Estimated by a model fitted to DFT

We ran ML-estimated r2SCAN+rVV10 on CsCl (100) deposited on AgLaOS (102) and found that its work of separation (WoS) is 0.49 J/m^2.
When Al (001)/Y-terminated aluminium diboride-structured YB2 (11−21) is calculated with ML-estimated r2SCAN+rVV10 (remark: this method has passed no lab check, and failed one on pairs that react), the interfacial cleavage energy is 2 J/m^2.
When MoB2 (10-14) deposited on Nb (111) is calculated with ML-estimated r2SCAN+rVV10, the work of separation (WoS) is 4.02 J/m^2.
We ran ML-estimated r2SCAN+rVV10 on PdAs2 (100) deposited on NbAu2 (11-20) and found that its work of separation (WoS) is 2.59 J/m^2.
When TaS2 (0001) deposited on rhombohedral CuAlO2 (11-20) is calculated with ML-estimated r2SCAN+rVV10 (remark: this method failed a lab check: work of separation), the work of separation (WoS) is 0.71 J/m^2.
When Y2C (0001) deposited on BaSiO3 (001) is calculated with ML-estimated r2SCAN+rVV10 (remark: this method failed a lab check: work of separation), the work of separation (WoS) is 0.74 J/m^2.
When Pm-3m Ni3Si(111) on Pa-3 PdAs2(111) is calculated with ML-estimated r2SCAN+rVV10, the work of separation (WoS) is 2.76 J/m^2.
We ran ML-estimated r2SCAN+rVV10 on Al (110) deposited on Ti3AlC (110) and found that its work of separation (WoS) is 4.37 J/m^2.
We ran ML-estimated r2SCAN+rVV10 on Pm-3m SrMg(110) on I41/amd Mo2N(001) and found that its work of separation (WoS) is 2.09 J/m^2.
We ran ML-estimated r2SCAN+rVV10 on Ta (110)/MnP-structured NiGe (111) (remark: this method has passed no lab check, and failed one on pairs that react) and found that its interfacial cleavage energy is 4.01 J/m^2.
When Cmcm HfTe5(010) on P-3m1 Li2CeP2(0001) is calculated with ML-estimated r2SCAN+rVV10 (remark: this method failed a lab check: work of separation), the work of separation (WoS) is 0.33 J/m^2.
When TaN (11-20) [P-6m2] deposited on AlP (111)A is calculated with ML-estimated r2SCAN+rVV10 (remark: this method failed a lab check: work of separation), the work of separation (WoS) is 2.22 J/m^2.
When Fm-3m PaN(111) on P63/mmc Ti2GaN(0001) is calculated with ML-estimated r2SCAN+rVV10, the work of separation (WoS) is 3.66 J/m^2.
We ran ML-estimated r2SCAN+rVV10 on AgCu2PS4 (010) deposited on MgI2 (01-11) and found that its work of separation (WoS) is 0.34 J/m^2.
When CuAu (001) deposited on Pt2Si3 (10-10) is calculated with ML-estimated r2SCAN+rVV10, the work of separation (WoS) is 2.92 J/m^2.
We ran ML-estimated r2SCAN+rVV10 on NbTe2 (20-1) deposited on cubic GaN (111)A (remark: this method failed a lab check: work of separation) and found that its work of separation (WoS) is 1.06 J/m^2.
We ran ML-estimated r2SCAN+rVV10 on HfSi (001) deposited on TiSi (210) and found that its work of separation (WoS) is 2.32 J/m^2.
We ran ML-estimated r2SCAN+rVV10 on BaTe (100) deposited on ZnO (10-10) and found that its work of separation (WoS) is 1.38 J/m^2.
When ZrH2 (101) deposited on Ga (001) is calculated with ML-estimated r2SCAN+rVV10, the work of separation (WoS) is 1.81 J/m^2.
When V (110)/V-terminated aluminium diboride-structured VB2 (0001) is calculated with ML-estimated r2SCAN+rVV10 (remark: this method has passed no lab check, and failed one on pairs that react), the interfacial cleavage energy is 5.48 J/m^2.
We ran ML-estimated r2SCAN+rVV10 on Pm-3n V3Sb(111) on R-3m Ba2NF(0001) (remark: this method failed a lab check: work of separation) and found that its work of separation (WoS) is 1.36 J/m^2.
When Zn(0001) on TiSi2(001) (C54 structure) is calculated with ML-estimated r2SCAN+rVV10 (remark: this method has passed no lab check, and failed one on pairs that react), the interfacial cleavage energy is 1.88 J/m^2.
When Nb3Ge (100) deposited on MgTe2 (100) is calculated with ML-estimated r2SCAN+rVV10 (remark: this method failed a lab check: work of separation), the work of separation (WoS) is 2.52 J/m^2.
When SrSb2O6 (10-11) deposited on trigonal La2O3 (0001) is calculated with ML-estimated r2SCAN+rVV10, the work of separation (WoS) is 1.49 J/m^2.
When ScPd3 (110) deposited on BiI3 (01-12) is calculated with ML-estimated r2SCAN+rVV10 (remark: this method failed a lab check: work of separation), the work of separation (WoS) is 1.8 J/m^2.
When P63/mmc Hf2S(0001) on Fm-3m TbN(100) is calculated with ML-estimated r2SCAN+rVV10 (remark: this method failed a lab check: work of separation), the work of separation (WoS) is 3.18 J/m^2.
We ran ML-estimated r2SCAN+rVV10 on NbSi2 (0001) deposited on NiTiO3 (0001) (remark: this method failed a lab check: work of separation) and found that its work of separation (WoS) is 1.9 J/m^2.
We ran ML-estimated r2SCAN+rVV10 on K (100) deposited on Pd3B (001) and found that its work of separation (WoS) is 1.43 J/m^2.
We ran ML-estimated r2SCAN+rVV10 on TiSi2 (010) [Fddd] deposited on ThNi2 (10-10) and found that its work of separation (WoS) is 4.74 J/m^2.
We ran ML-estimated r2SCAN+rVV10 on Fm-3m LaH2(111) on I4/mmm La2O2Te(101) (remark: this method failed a lab check: work of separation) and found that its work of separation (WoS) is 0.68 J/m^2.
When La10Si8O3 (10-10) deposited on TmTl (111) is calculated with ML-estimated r2SCAN+rVV10, the work of separation (WoS) is 1.9 J/m^2.
When Ir (111)/rock salt-structured NaF (001) is calculated with ML-estimated r2SCAN+rVV10 (remark: this method failed a lab check: a work of adhesion's change between two substrates), the interfacial cleavage energy is 0.48 J/m^2.